Machine-learning estimates, not calculations

Within ML-predicted HSE06, substitutional Cu on the In site paired with the B-on-In substitution at nearest-neighbour distance in bixbyite In2O3 is found to have a charge-conserving binding energy for B_In(0) + Cu_In(-1) → B_In–Cu_In(-1) of 0.35 eV.

Within estimated HSE06, the C_O-V_La complex in hexagonal La2O3 is found to have an energy gain upon C_O(+6) + v_La(-3) → C_O–v_La(+3) of 4.76 eV.